Output of a DFT surrogate for possibly hypothetical materials (not simulated directly).

CuMnO(BO3) (space group I422)
functional: ML-r2SCAN+U
modulus of rigidity (G): 67 GPa

La6BiAs2S3 (space group C2/m)
functional: ML-r2SCAN+rVV10
modulus of rigidity (G): 42.1 GPa

CsTa8Si2Te8 (space group P422)
functional: ML-r2SCAN+rVV10
modulus of rigidity (G): 16.8 GPa

Lu2O2(CO3) (space group Cmcm)
functional: ML-r2SCAN
modulus of rigidity (G): 59 GPa

Nb6RuRhS12 (space group P6_322)
functional: ML-r2SCAN
modulus of rigidity (G): 73 GPa

YSc8GaS10 (space group P-1)
functional: ML-r2SCAN
modulus of rigidity (G): 54 GPa

CoAsTe (space group P213)
functional: ML-r2SCAN+rVV10
modulus of rigidity (G): 96 GPa

Ra4NiO6 (space group R-3c)
functional: ML-r2SCAN+U
modulus of rigidity (G): 35.8 GPa

LaRh2GaAl4 (space group P1)
functional: ML-r2SCAN
modulus of rigidity (G): 48.5 GPa

ScTiCu4Ga2 (space group I4/mmm)
functional: ML-r2SCAN
modulus of rigidity (G): 52 GPa

Al2Tl6Re5O23 (space group P3)
functional: ML-r2SCAN
modulus of rigidity (G): 13.7 GPa

thulium monoantimonide (space group P-4m2)
functional: ML-r2SCAN+rVV10
modulus of rigidity (G): 35.0 GPa